These calculated values have been blurred a little, so none is exact.

We report the approximate HSE06 + SOC E_seg (bulk → site) for the Al-for-Si substitution in layer 3 of a-Ti0.62(Si,Ge)0.38/Si0.5Ge0.5 interface sample 1 (site 1, NN: 2 Ge + 2 Si) as -0.53 eV.
The approximate r²SCAN (VASP, relaxed) functional places the E_seg (bulk → site) for the S-for-Si substitution in layer 4 of a-Ti0.33(Si,Ge)0.67/Si0.5Ge0.5 interface sample 4 (site 1, NN: 1 Ge + 3 Si) at -0.3 eV.
The value we adopt for the approximate r²SCAN (VASP, relaxed, k points: 6) E_seg (bulk → site) of the B-for-Si substitution in layer 4 of a-Ti0.50(Si,Ge)0.50/Si0.5Ge0.5 interface sample 14 (site 1, NN: 2 Ge + 2 Si) is -0.17 eV.
The approximate HSE06 (Ansatz, unrelaxed) data give the E_seg (bulk → site) for sample 3 of the contact of amorphous Ni0.50Si0.50 on silicon with Si replaced by Se at plane 1, site 1 (4 Si neighbours) as about -1.58 eV.
